Estimates for ideal, clean interfaces

Fd-3m LaPt2(100) on P-43m Cu3NbSe4(100) by ML-estimated r2SCAN+rVV10 (remark: this method failed a lab check: work of separation) → work of separation 1.77 J m⁻²
cubic Cu(110)/orthorhombic FeAl₃Si₂(001) by ML-estimated r2SCAN+rVV10 → work of separation 3.46 J m⁻²
Al-ended Nb₂AlC(0001)/Sc(0001) interface by ML-estimated r2SCAN+rVV10 (remark: this method has passed no lab check, and failed one on pairs that react) → work of separation 3.32 J m⁻²
orthorhombic SrRuO₃(010)/orthorhombic HfSi(110) by ML-estimated r2SCAN+rVV10 → work of separation 3.38 J m⁻²